A fitted model's guesses for known or invented materials (not first-principles results).

At the ML-r2SCAN+rVV10 level, Zn3V2O8 (Cmce) shows a total (electronic + ionic) dielectric constant of 13.3.
According to ML-r2SCAN and r2SCAN+rVV10, Ca<sub>6</sub>Te<sub>5</sub>S (C2/m, monoclinic) has a total (electronic + ionic) dielectric constant of 11.9.
According to ML-HSEsol, BaBS3 (P1) has a total (electronic + ionic) dielectric constant of 9.0.
At the ML-r2SCAN+U and HSE06 level, CuSi<sub>2</sub>O<sub>5</sub> (Pbam, orthorhombic) shows a total (electronic + ionic) dielectric constant of 5.49.